Q: What does ML-r²SCAN give for YbBi3AsBrO7 (R-3c)?
A: The pressure derivative of the band gap is 18 meV/GPa.

Q: What does ML-r²SCAN give for Co7Ir2 (P-31m)?
A: The elastic tensor component C33 is 395 GPa.

Task: estimate the ML-r2SCAN+U result for Cr7Cs24O28W (P1).
Answer: atomic volume 24 Å³ per atom

Task: estimate the ML-r²SCAN result for Pt2Sb (P6_3/mmc).
Answer: mean acoustic wave velocity 1.9 km/s